Properties predicted by machine learning for known or invented materials (not calculations).

Task: estimate the ML-DFT-HSE06 result for Mn1 Si1 Te3 (No. 62).
Answer: estimated min. direct gap (incl. SOC) 0.69 eV

Q: What does ML-r²SCAN+rVV10 give for As2 Ba1 O6 Pb2 (No. 147)?
A: The estimated min. direct gap (incl. SOC) is 3.25 eV.